Machine-learning estimates, not calculations

- P42/mnm MnF2(110) on P63mc CdSe(10-10): ML-predicted r2SCAN+rVV10 work of separation 0.57 J/m2